Crystal & Space group & Method & Remark & Estimated band gap [eV] \\
\hline
ORb2Se3U & Immm & ML-hybrid DFT (HSE06) & - & 1.07 \\
Th$_{2}$Se$_{5}$ & Pbcn, no. 60 & ML-hybrid DFT (HSE06) & - & 1.32 \\
Cs2RbBiF6 & Fm-3m & ML-hybrid DFT (HSE06) & - & 6.07 \\
Ag3InCl6 & P21/c & ML-hybrid DFT (HSE06) & - & 3.03 \\
RbBaPS$_{4}$ & Pnma, no. 62 & ML-G0W0 with spin-orbit coupling & - & 4.34 \\
Al4HfCSe6 & F-43m & ML-hybrid DFT (HSE06) & - & 1.67 \\
Sr$_{2}$MnBiO$_{6}$ & I4/mmm, no. 139 & ML-hybrid DFT (HSE06) & - & 0.77 \\
YAu$_{3}$ & Pmma, no. 51 & ML-hybrid DFT (HSE06) & - & 0.00 \\
BBaO4Y & Pmma & ML-hybrid DFT (HSE06) & - & 5.41 \\
BaMnSiO$_{5}$ & C2/c, no. 15 & ML-PBE0 & - & 3.48 \\
Nd(SH)$_{2}$Br & C2/c, no. 15 & ML-GW (G₀W₀@r2SCAN) & 4f levels left out & 4.75 \\
C$_{7}$H$_{6}$In$_{2}$O$_{5}$ & P4$_{1}$2$_{1}$2, no. 92 & ML-hybrid DFT (HSE06) & - & 4.76 \\
C6H10BrNO2 & P-1 & ML-hybrid DFT (HSE06) & - & 5.06 \\
Ag6HgAl6O13 & P-1 & ML-hybrid DFT (HSE06) & - & 2.25 \\
Bi$_{2}$MoZnO$_{6}$ & Pm, no. 6 & ML-hybrid DFT (HSE06) & - & 1.32 \\
Ba$_{2}$SrCo$_{3}$Br$_{15}$ & P2$_{1}$2$_{1}$2$_{1}$, no. 19 & ML-hybrid DFT (HSE06) & - & 1.83 \\